These calculated values have been blurred a little, so none is exact.

What does approximate r²SCAN give for the donor level (0/+) above E_v of a vacancy of N next to a vacancy of Si in beta-Si3N4 (P63/m)? 0.22 eV.
Evaluating the donor level (0/+) above E_v for Cu on Zn's site next to Ga on Zn's site in wurtzite ZnO (P63mc) with approximate r²SCAN gives 1.4 eV.
The transition level (0/2+) above E_v that approximate HSE assigns to F on O's site next to interstitial H in Si2N2O (Cmc21) (remark: the host may rearrange around F_O–H_i(0)) is about 1.80 eV.
The donor level (0/+) above E_v for Hᵢ–O_Se in 2H-tungsten diselenide, according to approximate r²SCAN, is about 1.03 eV.
Approximate r²SCAN predicts the donor level (0/+) above E_v for Zr_Hf–F_O in monoclinic hafnium oxide (P2₁/c, No. 14) to be about 4.10 eV.
For Liᵢ–N_O in monoclinic gallium oxide, the donor level (0/+) above E_v at the approximate r²SCAN level of theory is 0.6 eV.
Method: approximate HSE; property: transition level (6+/8+) above E_v; structure: C_O–C_O in monoclinic hafnium oxide (remark: C_O–C_O(+8) may not be converged; C_O–C_O(+6) may not be converged; the host may rearrange around C_O–C_O(+8); a level of C_O–C_O may be missing); value: about -0.1 eV.
Property: transition level (2-/0) above E_v; system: C on Si's site in alpha-quartz SiO2 (P3221) (remark: some electrons of C_Si(-2) may be the host's own; the host may rearrange around C_Si(-2)); approximate r²SCAN value: about 7.15 eV.
If you need the donor level (0/+) above E_v for Vac_In–W_In in IGZO (P2/m, No. 10, ordered alloy structure), approximate r²SCAN gives about -0.3 eV.
